ML-r2SCAN, from the Fermi surface predicts that Hf1 Pd12 Y3 in No. 123 has an average plasma frequency of 4.0 eV.